formula; theory; remark; unrelaxed work of separation [J/m²]
RuTa/HfSiO4 interface, interfacial oxygen 2 nm⁻²; ML-r2SCAN; a learned potential made the glass; 1.9
crystalline Mo3Ru/ZrO2 interface; ML-r2SCAN; a learned potential made the glass; 2.9
largely disordered LuZr on amorphous ZrO2 with 4.5 O/nm² between them; ML-r2SCAN; a learned potential made the glass; 4.7
Hf3Si/ZrO2 interface, interfacial oxygen 4.5 nm⁻²; ML-r2SCAN; a learned potential made the glass; 4.0
crystalline InZr/ZrO2 interface, interfacial oxygen 7 nm⁻²; ML-r2SCAN; a learned potential made the glass; 3.6
crystalline NbSiN2 on amorphous HfO2; ML-r2SCAN; a learned potential made the glass; 2.5
crystalline ScTaN2/HfO2 interface; ML-r2SCAN; a learned potential made the glass; 2.2
RuSn/SiO2 interface; ML-r2SCAN; a learned potential made the glass; 0.0
Mn3Zr/HfO2 interface; ML-r2SCAN; a learned potential made the glass; 3.3
CaTa on amorphous HfSiO4; ML-r2SCAN; a learned potential made the glass; 2.5
AgMg on amorphous Al2O3; ML-r2SCAN; a learned potential made the glass; 1.6
crystalline Ti3YC4/Al2O3 interface; ML-r2SCAN; a learned potential made the glass; 3.4